Surrogate-model predictions

Q: What does ML-predicted HSE06 give for a defect pair of a Nb dopant on a Zn site and a vanadium interstitial defect in zinc oxide (remark: shallow levels aren't counted)?
A: The transition level above valence band (+6/+5) is 0.47 eV.

Task: estimate the ML-predicted HSE06 result for Nb on Zr's site next to S on O's site in monoclinic ZrO2 (space group P21/c) (remark: shallow levels aren't counted).
Answer: transition level above valence band (+7/+5) 0.82 eV

Q: What does ML-HSE06 give for the Sr(In)-P(i) associate in indium phosphide (remark: shallow levels aren't counted)?
A: The transition level below conduction band (+2/0) is 0.73 eV.

Q: What does estimated HSE06 give for the F(Si)-Ge(Si) associate in 4H-silicon carbide (remark: shallow levels aren't counted)?
A: The transition level above valence band (+3/+2) is 0.33 eV.

Task: estimate the surrogate HSE06 result for the Fe(Ti)-Co(i) associate in tetragonal STO (remark: shallow levels aren't counted).
Answer: transition level above valence band (+1/0) 2.28 eV

Task: estimate the surrogate HSE06 result for the Al(Hf)-Cu(i) associate in monoclinic hafnia (space group P2_1/c).
Answer: binding energy (positive if they attract) (Fermi level at the conduction band's bottom) 0.47 eV

Q: What does surrogate HSE06 give for the Sr(Hf)-Vac(Zr) associate in HZO (space group Pc) (chemically ordered alloy) (remark: shallow levels aren't counted)?
A: The transition level above valence band (0/-2) is 1.47 eV.

Task: estimate the estimated HSE06 result for the Br(Si)-S(Ge) associate in zincblende SiGe (space group F-43m) (chemically ordered alloy).
Answer: binding energy (positive if they attract) (between neutral defects) 1.91 eV